Calculated results with some random noise added

approximate HSE06 predicts that the calcium–indium complex (Ca_{Hf}–In_{Hf}) in monoclinic hafnium oxide (remark: the host may rearrange around Ca_Hf–In_Hf(0); the host may rearrange around Ca_Hf–In_Hf(-1)) has a (-/0) defect level below the bottom of the conduction band of 4.84 eV. approximate HSE06 predicts that the magnesium–fluorine complex (Mg_{Si}–F_{i}) in 4H-silicon carbide (space group P63mc) has a complex binding energy (positive if bound) for Mg_{Si}^{2-} + F_{i}^{-} -> (Mg_{Si}–F_{i})^{3-} of -0.63 eV. approximate HSE06 gives the carbon–vacancy complex (C_{N}–V_{Al}) in wurtzite aluminum nitride (remark: C_N–v_Al can rearrange into a lower defect) a (3-/2-) defect level above the top of the valence band of 3.41 eV. approximate HSE06 gives the nitrogen–copper complex (N_{O}–Cu_{i}) in α-alumina a complex binding energy (positive if bound) for N_{O}^{-} + Cu_{i}^{+} -> (N_{O}–Cu_{i})^{0} of 0.7 eV.